{"compound": "Be3SiAs2Se2", "space_group": "#142", "method": "an ML model of an optimally tuned hybrid with spin-orbit coupling", "estimated band gap [eV]": 2.34}
{"compound": "Ge0.875Si0.125/Ge0.03125Si0.96875 heterostructure on Si0.75Ge0.25(001)", "method": "ML-HSE06 + SOC", "remark": "this method failed a lab check", "VBM of Si0.125Ge0.875 relative to Si0.96875Ge0.03125 [eV]": 0.78}
{"compound": "Ta4GaSnRh6", "space_group": "P2/m", "method": "ML-LDA", "estimated band gap [eV]": 0.00}
{"compound": "TaFe6Bi4", "space_group": "#194", "method": "ML-r²SCAN", "incompressibility [GPa]": 63}
{"compound": "single-layer GaS supported on NiSi2(110)", "method": "ML-r2SCAN+rVV10", "rigid work of separation [J m-2]": 0.31}
{"compound": "NaMgScCr2S6", "space_group": "#74", "method": "ML-r²SCAN", "electronic contribution to the dielectric constant": 6.56}
{"compound": "CoO2", "space_group": "#58", "method": "ML-r²SCAN", "incompressibility [GPa]": 257}
{"compound": "R-3m Sb2Te3(0001)/Fm-3m CaO(100) interface", "method": "ML-r2SCAN+rVV10 with HSE06 band edges", "VBM of Sb2Te3 relative to CaO [eV]": 0.84}